Surrogate-model predictions

1. cubic Pd3Sn(110)/rhombohedral CaSnO3(01-12) stack: estimated r2SCAN+rVV10 (remark: this method failed a lab check: work of separation) ideal work of separation (W_sep) 1.35 J/m2
2. interface between Zr(0001) and Ti2N(110): estimated r2SCAN+rVV10 (remark: this method has passed no lab check, and failed one on pairs that react) separation work 3.52 J/m2